Crystal  Symmetry  Theory  Predicted band-gap energy [eV]
monoclinic lead orthovanadate (Pb3V2O8)  P21/c, monoclinic  ML-r²SCAN  3.2
tetragonal Ti12RuC8NO2  P-42m, tetragonal  ML-r²SCAN  0.0
orthorhombic Li6ZnFe3Sb5Pt18Rh15  Immm, orthorhombic  ML-r²SCAN  0.0
AgAu2Zn5  I4/mmm  ML-r²SCAN  0.0